ML estimates for possibly hypothetical materials (not first-principles results).

## 2L-P2S3 (SG 2)
ML-r2SCAN+rVV10 results
remark: this method failed a lab check
work of separation W_sep: 0.231 J m-2

## orthorhombic CdAl2ZrN4 [Pmn21, orthorhombic], temperature: 300
ML-r2SCAN+rVV10 results
mean κ_lat at 300 K with no phonon–isotope scattering (r2SCAN phonon BTE): 29.0 W/(m K)